Estimated by a model fitted to DFT

K(110)–Pb-terminated PbTiO3(100) (tetragonal perovskite structure) interface
functional: ML-predicted r2SCAN+rVV10
remark: this method failed a lab check: a work of adhesion's change between two substrates
work of interfacial separation per unit area: 0.53 J m-2

Pb(001)–O-terminated PdCoO2(0001) (delafossite structure) interface
functional: ML-predicted r2SCAN+rVV10
remark: this method has passed no lab check, and failed one on pairs that react
work of interfacial separation per unit area: 2.31 J m-2

Sr(001) on Mo-ended MoB2(0001) (rhombohedral MoB2 structure)
functional: ML-predicted r2SCAN+rVV10
remark: this method has passed no lab check, and failed one on pairs that react
work of interfacial separation per unit area: 1.81 J m-2

Pm-3m Ti3AlN(111) on C2/m Ni3Sn4(001)
functional: ML-predicted r2SCAN+rVV10
interface separation energy: 3.07 J m-2

LaLuO3(100) (Pnma) on LiF(100) (Fm-3m)
functional: ML-predicted r2SCAN+rVV10
interface separation energy: 0.63 J m-2

PtSn2(110) (Fm-3m) on InSb(100) (F-43m)
functional: ML-predicted r2SCAN+rVV10
remark: this method failed a lab check: work of separation
interface separation energy: 0.78 J m-2

Ni3P(100) (I-4) on CuAl(001) (C2/m)
functional: ML-predicted r2SCAN+rVV10
interface separation energy: 3.37 J m-2

RuO2(110) (P4_2/mnm) on BaO(100) (Fm-3m)
functional: ML-predicted r2SCAN+rVV10
remark: this method failed a lab check: work of separation
interface separation energy: 0.96 J m-2

Pm-3n Nb3Sn(110) on P63/mmc Ta2AlC(0001)
functional: ML-predicted r2SCAN+rVV10
interface separation energy: 4.64 J m-2

Si(110) (Fd-3m) on Ag2BaS2(0001) (P-3m1)
functional: ML-predicted r2SCAN+rVV10
interface separation energy: 1.18 J m-2

TiAl(101) on ZrSi(111) (FeB structure)
functional: ML-predicted r2SCAN+rVV10
remark: this method has passed no lab check, and failed one on pairs that react
work of interfacial separation per unit area: 2.78 J m-2

Pca21 ZrO2(110) on Pnma Sr3SiO(100)
functional: ML-predicted r2SCAN+rVV10
interface separation energy: 1.48 J m-2

Cmcm Ta3N5(110) on P63/mmc WSe2(0001)
functional: ML-predicted r2SCAN+rVV10
interface separation energy: 0.49 J m-2

Y4C5(100) (Pbam) on Ge4As2Te7(0001) (R-3m)
functional: ML-predicted r2SCAN+rVV10
remark: this method failed a lab check: work of separation
interface separation energy: 1.18 J m-2

ZrAl3(001) (I4/mmm) on Ba2MgWO6(100) (Fm-3m)
functional: ML-predicted r2SCAN+rVV10
remark: this method failed a lab check: work of separation
interface separation energy: 2.33 J m-2

Tm(0001) (P6_3/mmc) on TiSi2(010) (Cmcm)
functional: ML-predicted r2SCAN+rVV10
interface separation energy: 3.72 J m-2

Cmcm ZrSi2(001) on P-3m1 Ge2Sb2Te5(0001)
functional: ML-predicted r2SCAN+rVV10
remark: this method failed a lab check: work of separation
interface separation energy: 0.7 J m-2

Tm(0001) (P6_3/mmc) on NbB2(0001) (P6/mmm)
functional: ML-predicted r2SCAN+rVV10
interface separation energy: 4.65 J m-2

PbS(100) (Fm-3m) on KSnAs(10-10) (P6_3mc)
functional: ML-predicted r2SCAN+rVV10
interface separation energy: 0.56 J m-2

Al2O3(01-12) (R-3c) on BeS(100) (F-43m)
functional: ML-predicted r2SCAN+rVV10
interface separation energy: 2.04 J m-2

CdSe(10-10) (P6_3mc) on GeS(100) (Pnma)
functional: ML-predicted r2SCAN+rVV10
interface separation energy: 0.39 J m-2

Fm-3m BaF2(111) on Fd-3m ZnAl2O4(111)
functional: ML-predicted r2SCAN+rVV10
interface separation energy: 1.57 J m-2

WB2(0001) (P6_3/mmc) on AlAs(110) (F-43m)
functional: ML-predicted r2SCAN+rVV10
remark: this method failed a lab check: work of separation
interface separation energy: 2.88 J m-2

P21/c MoO2(010) on Pna21 MgSiN2(010)
functional: ML-predicted r2SCAN+rVV10
remark: this method failed a lab check: work of separation
interface separation energy: 1.93 J m-2